| compound | symmetry | case | functional | remark | result |
|---|---|---|---|---|---|
| InxGa1−xAs (x = 0.875)/InAs1−xPx (x = 0.5625) heterojunction grown on InP(001) | - | - | ML-HSE06 with spin–orbit coupling | this method failed a lab check | electron barrier from the first layer into the second 0.3 eV |
| Li2O(111) covered by AgMg(110) | - | - | ML-r2SCAN+rVV10 with HSE06 band edges | - | electron barrier 4.7 eV |
| Nb-terminated NbB2(0001) covered by Cu(111) | - | - | ML-r2SCAN+rVV10 | this method failed a lab check | work of separation 4.3 J/m² |
| Ga | Fm-3m | dilute In solute | ML-DFT (r2SCAN) | - | heat of solution from its element 0.5 eV |
| Cd3Se2S | P-3m1, no. 164 | (01-13) surface | ML-DFT (r2SCAN) | - | ionization potential 5.6 eV |
| Nd3As4Se3 | Pm | - | ML-hybrid DFT (HSE06) | 4f levels left out | estimated band gap 0.0 eV |
| N6AsGe | Pmma | - | ML-DFT (r2SCAN) | - | shear modulus 13 GPa |
| Y2O3 | Ia-3 | Al on Y's site | ML-DFT (r2SCAN) | further charges may be stable | transition level above valence band (+1/0) 0.9 eV |
| Ta3LiB5 | Pbam, no. 55 | (211) surface | ML-DFT (r2SCAN) | - | surface energy 2.7 J/m² |
| Fm-3m Co2FeAl(111) on F-43m InP(100) | - | - | ML-r2SCAN+rVV10 | this method failed a lab check | work of separation 3.5 J/m² |
| GaN(0001)/YSn3 interface | - | - | ML-DFT (r2SCAN) | - | interface energy 0.5 J/m² |
| amorphous Hf0.8Ti0.2O2 on Si | - | - | ML-r2SCAN with hybrid band edges | a learned potential made the glass; this method failed a lab check | electron barrier 1.0 eV |
| Ba6Ra4Sm5Nb5O30 | P-31m, no. 162 | native O interstitial (O_i) | ML-r2SCAN with HSE06 band edges | further charges may be stable; 4f levels left out | transition level above valence band (+1/0) 0.9 eV |
| Be4Si2BPN8 | P1, no. 1 | P on the N site (PN) | ML-hybrid DFT (HSE06) | further charges may be stable | transition level above valence band (+1/0) 1.3 eV |
| Pm-3m NiAl(110) on top of I-42d ZnSnAs2(101) | - | - | ML-r2SCAN+rVV10 with HSE06 band edges | this method failed a lab check | electron barrier 0.3 eV |
| NiPdCuGa | I-4m2, no. 119 | - | ML-DFT (r2SCAN) | - | bulk modulus 180 GPa |
| scandium(III) selenide | Fddd, no. 70 | H interstitial defect (H_i) | ML-r2SCAN with HSE06 band edges | further charges may be stable | transition level above valence band (+1/0) 1.4 eV |
| amorphous Se39Ga33Te20Si8 | - | - | ML-r2SCAN+D3 | a learned potential made the glass | formation energy -0.4 eV/atom |
| Cu2CdSiTeS3 | Cm | - | ML-hybrid DFT (HSE06) | - | estimated band gap 1.8 eV |
| amorphous Se48Sb23Ge20Mo9 | - | - | ML-r2SCAN with HSE06's shift | a learned potential made the glass; this method failed a lab check | estimated Tauc gap 1.0 eV |
| PbGeSe2 | Pmc2_1, no. 26 | temperature: 300 | ML-DFT (r2SCAN) | - | mean lattice thermal conductivity with one isotope of each element at 300 K by the Boltzmann equation in r2SCAN 1.3 W/(m K) |
| Ca3NiRh | P6_3/mcm, no. 193 | neutral Ca vacancy (VCa), Ca-rich | ML-DFT (r2SCAN) | - | defect formation energy 1.7 eV |
| La5SbSe4 | Immm, no. 71 | - | ML-r2SCAN+rVV10 | - | plasma frequency 4.4 eV |
| RbScGeCl6 | P312, no. 149 | - | ML-hybrid DFT (HSE06) | - | estimated band gap 4.4 eV |